Estimates, from a fitted model

Columns: ML-estimated band gap [electron volts]; ML-estimated bulk modulus [gigapascals]; ML-estimated melting point [K]
K1 Sb1 Se6, 1.62 15.5 670
O4 Sc1 Ta1, 5.13 195 2300
Ca2Pb0.85Sc0.15O4, 3.02 119 1800
Ba2As0.99Sb1.01S5, 1.95 30.3 1100
Cs0.3Rb0.7F, 9.88 27.4 990
GeAg8S5.95O0.05 (Pna21), 1.23 52 1100
Na1 P2 Sb1 Se6, 1.89 22.3 750
BaNiSnSe4, 1.10 33.1 1200
Gd0.8Er0.2FeO3, 2.12 182 2000
TbRh0.97Ir0.03O3, 1.68 200 2000
H2 I2 O1 Sr1, 4.84 19.4 700
Ba1 O5 Sr1 Yb2, 4.06 107 2300
CuAlS1.23Se0.77, 3.07 90 1500
WSe1.88O0.12, 1.55 52 1600
MgSnS3, 2.31 59 1200
N2 O1 Pb3 Zn1, 1.23 44.8 970
Li4SnSe3.78S0.22, 2.32 27.4 1100
H2 K1 O4 V1 (P2_1/m), 3.34 27.2 710
C1 N14 Sc1 Sr3 Ta6, 1.85 167 1900
YSbPt0.7Pd0.3, 0.16 115 1800
AlCa0.05GeHSr0.95, 0.71 46.8 1100
Ge1 O4 Te1, 4.31 40.0 1100
FeAgH6C5N3O, 2.51 18.8 580
Ba2 In2 O13 Ru1 Y4, 2.02 143 2000
FeIrS2.9Te0.1O9, 2.31 44.7 850
O4 Se4 Tb4 Zr1, 1.20 96 2000
Cl6 I1 P1 (Pnma), 2.76 8.2 310
BaCuOSe, 1.10 53 1300
Al0.63In0.37As0.75Sb0.25, 1.49 66 1300
MnGd4Cd2S10, 2.02 72 1500
Sr0.25Ca0.75Mg2N2, 3.13 103 1700
Ba1 Li1 S3 Sm1, 3.08 50.1 1700